Machine-learning estimates, not calculations

{"formula": "bixbyite Y2O3", "case": "Al on the Y sublattice paired with one Co atom in an interstitial position at nearest-neighbour distance", "xc": "ML-estimated HSE06", "binding energy (positive if they attract) (Al_Y(+1) + Co_i(+2) → Al_Y–Co_i(+3)) [eV]": 0.92}